Calculated results with some random noise added

At the approximate DFT-HSE06 level, a nearest-neighbor C_N–V_B pair in c-BN (remark: C_N–v_B can rearrange into a lower defect) shows a pairing energy (neutral pair from neutral constituents, energy cost of separating the pair) of 2.13 eV. According to approximate DFT-HSE06, a nearest-neighbor Ca_Al–Ga_Al pair in AlN has a pairing energy (neutral pair from neutral constituents, energy cost of separating the pair) of 0.05 eV. At the approximate DFT-HSE06 level, a nearest-neighbor Si_Hf–Y_Hf pair in baddeleyite-type HfO2 shows a charge-state transition level (0/-) referenced to the VBM of 0.81 eV. According to approximate DFT-HSE06, P on Si's site next to a vacancy of Si in α-quartz SiO2 (P3221) (remark: P_Si–v_Si(+1) may not be converged) has a charge-state transition level (+/0) under the CBM of 5.51 eV. According to approximate DFT-HSE06, a nearest-neighbor Ti_Hf–Y_Hf pair in HfO4Zr (Pc, No. 7) (atomically ordered alloy) has a pairing energy (Ti_Hf^2- + Y_Hf^- ⇌ (Ti_Hf-Y_Hf)^3-, energy cost of separating the pair) of -0.41 eV. According to approximate DFT-HSE06, a nearest-neighbor Pt_Si–C_i pair in Si (remark: Pt_Si–C_i can rearrange into a lower defect) has a pairing energy (Fermi energy at the conduction band edge, energy cost of separating the pair) of 1.93 eV. At the approximate DFT-HSE06 level, Ti on Zr's site next to interstitial F in monoclinic ZrO2 (P21/c) (remark: Ti_Zr–F_i(+1) can rearrange into a lower defect; Ti_Zr–F_i(+1) is lower with its parts further apart; the host may rearrange around Ti_Zr–F_i(+1); a lower state of Ti_Zr–F_i(+1) may be missing; the host may rearrange around Ti_Zr–F_i(0); Ti_Zr–F_i can rearrange into a lower defect) shows a charge-state transition level (+/0) referenced to the VBM of -0.22 eV. According to approximate DFT-HSE06, a nearest-neighbor F_O–Fe_Ga pair in monoclinic Ga2O3 has a charge-state transition level (2+/+) referenced to the VBM of 0.53 eV. According to approximate DFT-HSE06, a complex of a gallium substitutional on silicon and a vanadium substitutional on silicon in 4H-CSi (P6_3mc, No. 186) has a pairing energy (Ga_Si^- + vanadium_Si^+ ⇌ (Ga_Si-vanadium_Si)^0, energy cost of separating the pair) of 0.64 eV. At the approximate DFT-HSE06 level, a nearest-neighbor Hf_Al–V_O pair in rhombohedral AlLaO3 shows a charge-state transition level (+/0) under the CBM of 0.71 eV. At the approximate DFT-HSE06 level, diffusion of interstitial aluminum in bixbyite O3Y2 (singly positive) shows a barrier to long-range migration in three dimensions of 0.82 eV. According to approximate DFT-HSE06, a nearest-neighbor Mg_Al–Zr_Al pair in sapphire (Al2O3) has a pairing energy (Mg_Al^- + Zr_Al^- ⇌ (Mg_Al-Zr_Al)^2-, energy cost of separating the pair) of -0.66 eV.